Estimates from a network trained on simulations (not calculations):

Crystal  Space group  Case  Theory  Remark  Result
Zr4PSi3  Pmm2  -  ML-r²SCAN  -  predicted band gap 0.00 eV
HoRh2Ta2  I4/mmm  (001) surface  ML-r²SCAN  -  adsorption energy of H by r2SCAN -0.65 eV
AcCN₂Cl  P2₁/m  (012) surface plane  ML-r²SCAN  -  surface energy 0.53 J/m2
Co₃Ta₂Si  P6₃/mmc  (112̄0) surface plane  ML-r2SCAN+rVV10  -  work function 4.51 eV
Bi₄YLa₂Ca  P2/m  -  ML-r2SCAN+rVV10  -  formation energy -1.12 eV/atom
amorphous Ta56Pb30Ti14 oxide  -  -  ML-r2SCAN with HSE06's shift  a learned potential made the glass; this method failed a lab check  predicted Tauc gap 4.09 eV
Pt(001) bonded to Co2Si-structured Ni₂Si(101)  -  -  ML-r2SCAN+rVV10  this method failed a lab check  work of separation 4.37 J/m²
Ag2Zn9In  R-3m  -  ML-r²SCAN  -  bulk modulus 85 GPa
SnFe₄Zr₂Hf₆  P2/m  -  ML-r²SCAN  -  plasma frequency 2.35 eV
Fr2TeCl6  Fm-3m  -  ML-r2SCAN and r2SCAN+rVV10  -  electronic permittivity 3.37
FeCa₂F₆  Fm3̄m  -  ML-r²SCAN  -  shear modulus 30.2 GPa
monolayer α-In₂Se₃ (tetrahedral In down) contacted by VN(100)  -  -  ML-r2SCAN+rVV10  -  unrelaxed work of separation 0.42 J/m²